None of the values below was calculated or measured; each is a machine-learned estimate of what the named method would yield. Some random noise has been added.

Note on a cluster of three Sn and one Be substituted next to a vacancy in Si (remark: all defects neutral): cumulative binding energy with ML-HSE06 is 4.2 eV.
With ML-HSE06, the total cluster binding energy for a vacancy whose nearest neighbours include one Sb and three In in Si (remark: all defects neutral) is 6.17 eV.
The pair stabilization energy (energy saved by combining two neutral defects into a neutral complex) that ML-HSE06 assigns to one Te atom in place of a host Si atom and one Pt atom in an interstitial position in adjacent positions in the Si (Fd-3m) lattice is 0.67 eV.
Here the interstitial binding energy (relative to the existing neutral cluster and a distant neutral interstitial, positive if bound) for the complex formed when the vanadium interstitial joins a vacancy decorated with two As on adjacent substitutional sites in Ge is given by ML-HSE06 as 3.1 eV.
According to ML-HSE06, the pair dissociation energy (energy needed to split the neutral pair into isolated neutral defects) for a single Cu interstitial next to one vanadium atom in place of a host Si atom in Si (Fd-3m) equals 1.05 eV.
We report the ML-HSE06 total binding energy (energy released on assembling the neutral cluster from isolated neutral defects) for the vacancy-dopant cluster BeAl3V in germanium as 2.0 eV.
